Machine-learning estimates, not calculations

Task: estimate the ML-HSE06 result for a single Be atom replacing Al and the Fe-on-La substitution side by side in rhombohedral perovskite LaAlO3.
Answer: stabilization energy of the pair in Be_Al(+2) + Fe_La(+1) → Be_Al–Fe_La(+3) 0.35 eV

Q: What does ML-estimated HSE06 give for Te substituting for O beside Nb at a Sn site in rutile SnO2?
A: The binding energy when E_F lies at the conduction band's bottom is 0.29 eV.

Q: What does estimated HSE06 give for the Ga_Si-Co_i pair in 4H-SiC (remark: shallow levels aren't counted)?
A: The E(0/-1) − E_VBM is 3.02 eV.

Q: What does surrogate r2SCAN give for Ag migration by the interstitial mechanism in Cu2O [Pn-3m] (cuprite, charge +1)?
A: The migration barrier is 0.27 eV.